# Surrogate-model predictions for materials that may not exist (not calculations)

AgLa2O8P2 in No. 12, (20-1) face, from the bulk band edges | ML-r2SCAN | ionization potential (IP) 5.44 eV
LiO3Sb in No. 167, (0001) face, from the bulk band edges | ML-HSE06 | ionization potential (IP) 8.04 eV
CuO7P2Pd in No. 9, (110) face, from the bulk band edges | ML-r2SCAN+U | ionization potential (IP) 6.95 eV
Ag2Se in No. 63, (102) face, from the bulk band edges | ML-r2SCAN | ionization potential (IP) 5.47 eV
Sr2CdTeO6 in C2/m, (20-3) surface, from the bulk band edges | ML-HSE06 | ionization potential (IP) 5.97 eV
Mn3S10Sr4 in No. 64, (010) face, from the bulk band edges | ML-HSE06 | ionization potential (IP) 4.61 eV
MgCdSe2 in Pmn21, (110) surface, from the bulk band edges | ML-r2SCAN+rVV10 | ionization potential (IP) 6.28 eV
O6Sc2Te in No. 136, (211) face, from the bulk band edges | ML-r2SCAN+U | ionization potential (IP) 7.29 eV
Ga2S4Zn in No. 82, (100) face, from the bulk band edges | ML-HSE06 | ionization potential (IP) 7.86 eV
ordered ZnSe0.25S0.75 in No. 160, (11-20) face, from the bulk band edges | ML-HSE06 | ionization potential (IP) 6.30 eV
Ni2O7Tb2 in No. 227, (331) face, from the bulk band edges | ML-r2SCAN (remark: 4f levels left out) | ionization potential (IP) 5.97 eV
FHgO4SZn in No. 15, (100) face, from the bulk band edges | ML-r2SCAN | ionization potential (IP) 7.55 eV